Surrogate-model predictions

When migration of the Au interstitial in monoclinic zirconia (singly positive) is calculated with estimated r2SCAN, the migration barrier is 2.45 eV.
When a Ge substitutional on La next to a Na substitutional on La in hexagonal lanthanum oxide is calculated with estimated HSE06 (remark: shallow levels aren't counted), the trap depth Ec − Et (−3/−5) is 0.55 eV.
We ran ML-predicted HSE06 on a Be substitutional on Hf next to a vacant O site in HZO (space group Pc, monoclinic) (compositionally ordered alloy) (remark: shallow levels aren't counted) and found that its trap level Et − Ev (−1/−2) is 4.66 eV.
When a Ti-on-O antisite defect next to Ni in an interstitial position in tetragonal strontium titanate is calculated with ML-predicted HSE06, the Eb for (Ti_O-Ni_i)⁺² formed from Ti_O⁺¹ + Ni_i⁺¹ (> 0 is attractive) is 0.51 eV.
When Sn on a lattice site next to vanadium on a lattice site in silicon-I is calculated with ML-estimated HSE06 (remark: shallow levels aren't counted), the trap level Et − Ev (0/−1) is 1.13 eV.
We ran surrogate HSE06 on a Na substitutional on Si next to a vacant Si site in zirconium silicate (space group I41/amd, tetragonal) (remark: shallow levels aren't counted) and found that its trap depth Ec − Et (0/−1) is 4.89 eV.
When F on O's site next to S on O's site in bixbyite In2O3 (space group Ia-3) is calculated with ML-HSE06, the Eb for (F_O-S_O)⁺⁵ formed from F_O⁺¹ + S_O⁺⁴ (> 0 is attractive) is -1.01 eV.
When a Re substitutional on Mg next to a Ti substitutional on Mg in rock-salt magnesium oxide is calculated with ML-predicted HSE06 (remark: shallow levels aren't counted), the trap level Et − Ev (0/−1) is 5.86 eV.